Rough figures, taken from calculations and perturbed at random.

For Be at the Al position adjacent to Be at the Al position in w-AlN, the approximate hybrid DFT (HSE06) transition level ε(-/2-) measured down from the CBM is 3.79 eV.
For Ga migration by the interstitial mechanism in ZnS (F-43m, zinc-blende, charge +3), the Em (3D) expected from approximate DFT (r2SCAN) is about 1.96 eV.
Based on approximate DFT (r2SCAN), the segregation energy relative to bulk germanium for the Cu interstitial at the interface between the Ge layer and the underlying Si0.25Ge0.75(001) (2D concentration of 1.59×10¹⁴ atoms per cm²) (remark: another sort of site lies lower; the alloy is an ordered stand-in) is estimated at about -0.2 eV.
For the pairing energy (neutral pair from neutral constituents, positive means attraction) for Al at the Zn position adjacent to N at the O position in indium gallium zinc oxide InGaZnO4 (P2/m, atomically ordered alloy), the approximate hybrid DFT (HSE06) value is about 1.44 eV.
Entry for antisite C on the Si sublattice adjacent to the O interstitial in 4H-SiC (remark: C_Si–O_i can rearrange into a lower defect): approximate hybrid DFT (HSE06) pairing energy (neutral pair from neutral constituents, positive means attraction) = 1.2 eV.
Applied to Nb-vacancy-assisted migration of Nb-site Zn in bcc Nb, approximate DFT (r2SCAN) gives the maximum saddle-point energy of jumps in which the solute moves as about 1.01 eV.
Turning to Al at the Si position adjacent to B at the Si position in β-Si3N4, the approximate hybrid DFT (HSE06) pairing energy (neutral pair from neutral constituents, positive means attraction) amounts to 0.7 eV.
Modelling As diffusing interstitially in rhombohedral LaAlO3 (-1 charge state) (remark: r2SCAN's barrier changed by -0.35 eV from the smaller supercell to the larger, so it may not be converged in the cell's size) with approximate DFT (r2SCAN), one finds that the Em (3D) is about 1.20 eV.
